# Neural-network predictions

ML-r2SCAN+U run on Ti3GaO6 [P1] finished: ΔEf = -2.88 eV per atom
ML-r2SCAN and r2SCAN+rVV10 run on CoMn2Hf3O9 [C222_1] finished: static dielectric constant = 18.4
ML-r2SCAN+U run on BiGeVO5 [P-1] finished: bulk modulus B0 = 96 GPa
ML-r2SCAN+rVV10 run on 2L-V2NiS6 (remark: this method failed a lab check) finished: work of separation W_sep = 0.356 J/m2
ML-RPBE run on Zn5VTi4 (114) [Pmmm] finished: adsorption energy of OH calculated with the RPBE functional = -1.86 eV
ML-DFT-HSE06 run on Ca4Cu7AgO24 [P-1] finished: high-frequency relative permittivity = 5.02
ML-r2SCAN+rVV10 on a learned potential's paths run on Sn2Ca5As6 [Pbam], As_i diffusion, path: the easiest finished: migration energy barrier = 0.70 eV
ML-DD-RSH-CAM run on K2GeSe3 [R3], K on Se's site (remark: further charges may be stable) finished: (0/-) acceptor level above the valence band = 2.59 eV
ML-r2SCAN+rVV10 run on Tb6CaSr2O12 (010) [Cm] finished: surface energy σ = 1.48 J/m2
ML-r2SCAN with HSE06's shift run on In0.47Ge0.26Si0.27Ox glass (remark: a learned potential made the glass; this method failed a lab check) finished: predicted band gap energy by the Tauc method = 3.32 eV
ML-DFT-r2SCAN run on Fe2PdB [Pnma], (111) surface finished: E_vac − EF = 4.32 eV
ML-r2SCAN+rVV10 run on amorphous Zn48Al28Ga24 oxide (remark: a learned potential made the glass) finished: ΔEf = -2.18 eV per atom